A fitted model's guesses for real and hypothetical materials:

formula; space group; theory; linear absorption coefficient (direct transitions, 589 nm) [per μm]
In₂Zn₈SO₁₀; P4₁22; ML-r2SCAN shifted to the HSE06 gap; 0.0
Zn₂NaCl₅; Pnma; ML-r2SCAN+rVV10 shifted to the HSE06 gap; 0.0
ordered Fr₃CsSi₁.₅Ge₀.₅As₄; P2₁/c; ML-r2SCAN+rVV10 shifted to the HSE06 gap; 2.7
GaScNa₂Rb₄F₁₂; R3̄m; ML-r2SCAN shifted to the HSE06 gap; 0.0
Cr₂GaBiS₆; P2₁/m; ML-r2SCAN shifted to the HSE06 gap; 0.0
GaY₂₅O₃₉; P1; ML-r2SCAN shifted to the HSE06 gap; 0.0
C₁₃H₂₂SSi₂; P1̄; ML-r2SCAN+rVV10 shifted to the HSE06 gap; 0.0
CdSe₂O₅; Pbcn; ML-r2SCAN shifted to the HSE06 gap; 0.0
WSbO₅; C2/c; ML-r2SCAN+rVV10 shifted to the HSE06 gap; 0.4
Be5Si2TeSe8; P63mc; ML-r2SCAN+rVV10 shifted to the HSE06 gap; 0.0
Co6SiGe13Te9F6; Cc; ML-r2SCAN+rVV10 shifted to the HSE06 gap; 31.3
C8H12Ag2FeTa4O2S2; P21/c; ML-r2SCAN+rVV10 shifted to the HSE06 gap; 0.1
NpBaLiN₃; Cmcm; ML-r2SCAN shifted to the HSE06 gap; 0.2
Ir₂Bi₉In₃K₆O₂₇; P1; ML-r2SCAN shifted to the HSE06 gap; 8.4
Sr3Ga2MoO9; P-3m1; ML-r2SCAN shifted to the HSE06 gap; 0.0
C₂₁H₁₅NO₈; P1; ML-r2SCAN shifted to the HSE06 gap+SOC; 0.0
RuS2; Pa-3; ML-r2SCAN shifted to the HSE06 gap; 0.0
Ca₆Si₂AsF; Fm3̄m; ML-r2SCAN shifted to the HSE06 gap; 28.6
Sc2O2IBr; Pmm2; ML-r2SCAN+rVV10 shifted to the HSE06 gap; 0.0
Cs2SnO2; P-1; ML-r2SCAN shifted to the HSE06 gap; 0.0
RuLaSr₂O₆; C2/m; ML-r2SCAN shifted to the HSE06 gap; 0.0
Sn₇H₉CoNO₇; P1̄; ML-r2SCAN+U+rVV10 shifted to the HSE06 gap; 0.0
ZrNaKS₃; C2/c; ML-r2SCAN+rVV10 shifted to the HSE06 gap; 0.0
Y2MgTe4; R-3m; ML-r2SCAN+rVV10 shifted to the HSE06 gap; 0.1